At room temperature, tetragonal CoReSe4 (P42/mnm) has an ML-estimated lattice constant c of 4.402 Angstrom.
At room temperature, tetragonal Sr2CrCu2(SeO)2 (I4/mmm) has an ML-estimated lattice constant c of 12.85 Angstrom.
At room temperature, trigonal B2InF9 (P-3m1) has an ML-estimated lattice constant c of 16.05 Angstrom.